ML-r2SCAN+rVV10 gives a-Zn27.8Si13.9Na1.7O56.5 (remark: a learned potential made the glass) a volumetric mass density of 4.17 g/cm³.

ML-r2SCAN predicts that a-CuN (atomic ratio Cu:N = 51:49) (remark: a learned potential made the glass) has a volumetric mass density of 5.52 g/cm³.

ML-r2SCAN predicts that WAlHfB amorphous alloy (atomic ratio W:Al:Hf:B = 43:21:18:18) (remark: a learned potential made the glass) has a volumetric mass density of 13.01 g/cm³.

ML-r2SCAN predicts that W4Sn amorphous alloy (remark: a learned potential made the glass) has a volumetric mass density of 15.79 g/cm³.

ML-r2SCAN predicts that amorphous Zr49N19Ta18W14 (remark: a learned potential made the glass) has a volumetric mass density of 9.83 g/cm³.

ML-r2SCAN+rVV10 gives amorphous La61Mg39 oxynitride with 13% N (remark: a learned potential made the glass) a volumetric mass density of 5.39 g/cm³.

ML-r2SCAN+rVV10 gives a-In32.5Sn3.2Zn2.8Zr1.2O60.3 (remark: a learned potential made the glass) a volumetric mass density of 6.77 g/cm³.

ML-r2SCAN+rVV10 predicts that a-GaGeSe (atomic ratio Ga:Ge:Se = 29:39:32) (remark: a learned potential made the glass) has a volumetric mass density of 5.05 g/cm³.

ML-r2SCAN+rVV10 predicts that a-Zr25.8Hf6.4La1.3O66.4 (remark: a learned potential made the glass) has a volumetric mass density of 6.31 g/cm³.

ML-r2SCAN+rVV10 gives amorphous Bi40Co33La18Zr9 oxide (remark: a learned potential made the glass) a volumetric mass density of 7.13 g/cm³.

ML-r2SCAN+rVV10 predicts that amorphous Sn64In20Mg16 oxide (remark: a learned potential made the glass) has a volumetric mass density of 6.28 g/cm³.

ML-r2SCAN+rVV10 gives a-Hf–Al–W–O–N (19.7 at.% Hf, 11.3 at.% Al, 5.5 at.% W, 44.4 at.% O and 19 at.% N) (remark: a learned potential made the glass) a volumetric mass density of 7.83 g/cm³.

ML-r2SCAN+rVV10 predicts that a-KSeS (atomic ratio K:Se:S = 28:8:64) (remark: a learned potential made the glass) has a volumetric mass density of 2.76 g/cm³.

ML-r2SCAN+rVV10 gives amorphous Al36Si23B22Ti19 oxide (remark: a learned potential made the glass) a volumetric mass density of 2.71 g/cm³.

ML-r2SCAN+rVV10 predicts that amorphous Ge13Sb4Te83 (remark: a learned potential made the glass) has a volumetric mass density of 5.58 g/cm³.

ML-r2SCAN+rVV10 predicts that a-Zr18Ti9.3B7.3O65.5 (remark: a learned potential made the glass) has a volumetric mass density of 4.52 g/cm³.

ML-r2SCAN+rVV10 predicts that a-P17.4Si13.1O69.6 (remark: a learned potential made the glass) has a volumetric mass density of 2.42 g/cm³.

ML-r2SCAN+rVV10 gives a-Si–B–O–N (26.6 at.% Si, 12.5 at.% B, 39 at.% O and 21.9 at.% N) (remark: a learned potential made the glass) a volumetric mass density of 2.34 g/cm³.

ML-r2SCAN+rVV10 predicts that a-MgSbSe (atomic ratio Mg:Sb:Se = 17:30:53) (remark: a learned potential made the glass) has a volumetric mass density of 4.89 g/cm³.

ML-r2SCAN+rVV10 predicts that a-Ga21.9Zn15.1In6O57 (remark: a learned potential made the glass) has a volumetric mass density of 5.57 g/cm³.

ML-r2SCAN+rVV10 predicts that amorphous As64Ta36 (remark: a learned potential made the glass) has a volumetric mass density of 9.35 g/cm³.

ML-r2SCAN+rVV10 predicts that a-Zn–In–O–N (41.9 at.% Zn, 11.1 at.% In, 24 at.% O and 23 at.% N) (remark: a learned potential made the glass) has a volumetric mass density of 5.83 g/cm³.

ML-r2SCAN+rVV10 gives a-Hf–Al–O–N (22.7 at.% Hf, 18.6 at.% Al, 30 at.% O and 28.8 at.% N) (remark: a learned potential made the glass) a volumetric mass density of 7.46 g/cm³.

ML-r2SCAN gives NbTaSi amorphous alloy (atomic ratio Nb:Ta:Si = 58:29:13) (remark: a learned potential made the glass) a volumetric mass density of 10.17 g/cm³.